Estimated by a model fitted to DFT

* monoclinic Ga₂O₃, pair made of Nb at the Ga position and Zr at the Ga position: ML-estimated HSE (remark: shallow levels aren't counted) (2+/1+) thermodynamic transition level above the valence band edge 3.17 eV
* 3C-SiC, Ni diffusing interstitially, q=+1: ML-estimated r²SCAN migration barrier 1.66 eV
* monoclinic HfO2 (space group P21/c), La on Hf's site next to P on O's site: surrogate HSE (remark: shallow levels aren't counted) (6+/4+) thermodynamic transition level above the valence band edge 1.28 eV
* corundum (Al₂O₃), pair made of Be at the Al position and Sn at the Al position: ML-estimated HSE (remark: shallow levels aren't counted) (0/2-) thermodynamic transition level above the valence band edge 6.26 eV